Calculated results with some random noise added

We ran approximate HSE06 on a complex of a Sc atom occupying an Al site and a H interstitial in wurtzite AlN [P63mc] and found that its binding energy with pair and constituents neutral is 0.17 eV.
We ran approximate HSE06 on Zr substituting for Al and the Mg-on-Al substitution side by side in corundum (Al2O3) and found that its binding energy (positive if they attract) (Mg_Al(-1) + Zr_Al(0) → Mg_Al–Zr_Al(-1)) is 0.06 eV.
We ran approximate HSE06 on a complex of F replacing an O atom and a H interstitial in bixbyite In2O3 and found that its binding energy with pair and constituents neutral is -0.44 eV.
When the 1NN complex of substitutional Y on the Zr site with the Ta_Hf substitutional defect in HfZrO4 [Pc] (an ordered alloy) is calculated with approximate HSE06 (remark: some electrons of Ta_Hf–Y_Zr(-4) may be the host's own; some electrons of Ta_Hf(-3) may be the host's own), the fixed-charge binding energy for Ta_Hf(-3) + Y_Zr(-1) → Ta_Hf–Y_Zr(-4) is -0.35 eV.
When the Sn_Ga-V_N complex in wurtzite GaN [P63mc] is calculated with approximate HSE06, the association energy for Sn_Ga(+1) + v_N(+1) → Sn_Ga–v_N(+2) is 0.44 eV.
When O on the N sublattice and S substituting for N side by side in cubic BN is calculated with approximate HSE06, the binding energy with the Fermi level at mid-gap is -0.79 eV.
We ran approximate HSE06 on the Ga_Si-S_O complex in alpha-quartz SiO2 [P3221] and found that its binding energy (attraction positive) for Ga_Si(-1) + S_O(0) → Ga_Si–S_O(-1) is 1.03 eV.
We ran approximate HSE06 on the nearest-neighbour configuration of Sn on the In sublattice and one Cd atom in place of a host In atom in cubic InP [F-43m] and found that its complex binding energy, Cd_In(-1) + Sn_In(+1) → Cd_In–Sn_In(0) is 0.05 eV.